Estimates, from a fitted model

ML-estimated refractive index n
LiO8Rb3Se2 (space group C2/c): 1.5
Al6P10Sn: 3.3
AgFePHO5 (space group P-1): 1.9
Cl3In: 1.8
Bi2Ga4Se9: 3.2
CdF4Li2: 1.4
FeH6ClO4: 1.7
CMgNa3O7V: 1.7
ScBr3: 2.0
TlGa2O5: 2.1
Re0.1Mo0.9O3: 2.3
AlFe4NO8Si: 2.0
CdN1.97Y0.03H6Cl2: 1.7
Ba4O7Zn3: 1.9
Br3H3NTe: 2.2
SrNa3AsCO7: 1.6
Cl2Cs2O7Pb: 1.7
Cs2H2O5S: 1.5
AlF4H3O: 1.4
BaMn3O10Yb2: 2.5
Na2O8PdS2 (space group #2): 1.6
Br3GdI2Pb: 2.2
K5Ga3F14: 1.4
Pr4Zr3Se12: 3.5